Output of a DFT surrogate for materials that may not exist (not first-principles results)

| crystal | symmetry | functional | result |
|---|---|---|---|
| PdK2F7 | C2/c, No. 15 | ML-r2SCAN meta-GGA | ΔH_f -2.05 eV atom⁻¹ |
| Hf2GeO6 | Pc | ML-r2SCAN meta-GGA | hole effective mass 4.1 m₀ |